Estimated by a model fitted to DFT

| formula | symmetry | case | method | migration barrier [eV] |
|---|---|---|---|---|
| ZnTe | - | P diffusing interstitially, q=-1 | ML-estimated r2SCAN | 0.67 |
| CdTe | - | Nb diffusing interstitially, q=+4 | ML-estimated r2SCAN | 1.4 |
| Ge | Fd-3m | Ti migration by the interstitial mechanism, diamond-cubic, charge 0 | ML-predicted HSE06 | 1.21 |
| SiC | F-43m | migration of the Sc_C–Va_C pair, 3C, q=-2 | ML-predicted r2SCAN | 4.79 |
| TiO2 | I4_1/amd | migration of the Te_O–Va_O pair, anatase, q=+2 | surrogate r2SCAN | 2.4 |
| Si | - | migration of the F_Si–Va_Si pair, q=-1 | ML-r2SCAN | 1.85 |
| HfO2 | P2_1/c | Sc diffusing interstitially, monoclinic, q=+3 | ML-HSE06 | 2.5 |
| ZnS | F-43m | migration of the Se_S–Va_S pair, zinc-blende, q=0 | ML-predicted HSE06 | 2.73 |
| InGaZnO4 | P2/m | Ti diffusing interstitially, ordered crystalline, q=+1 | ML-predicted HSE06 | 1.09 |
| GaN | - | I diffusing interstitially, q=-1 | estimated r2SCAN | 1.33 |
| Sc2O3 | Ia-3 | migration of the I_O–Va_O pair, bixbyite, q=-1 | ML-estimated r2SCAN | 3.47 |
| Pt | - | migration of the Ag_Pt–Va_Pt pair | estimated r2SCAN | 1.54 |